Surrogate-model predictions

According to ML-predicted DFT-HSE06, the V_{Si}–Mg_{Si} complex in diamond cubic Si [Fd-3m, No. 227] has a binding energy (positive if they attract) (Mg_Si(-1) + v_Si(0) → Mg_Si–v_Si(-1)) of 2.47 eV.